# A fitted model's guesses for known or invented materials (not first-principles results)

[ML-DFT (r2SCAN)] Hf2TaGa8CoCuPt (space group P4/nmm, tetragonal): energy of the lowest plasmon mode = 16 eV
[ML-DFT (r2SCAN)] Zr3Zn (space group Pnma): energy of the lowest plasmon mode = 16 eV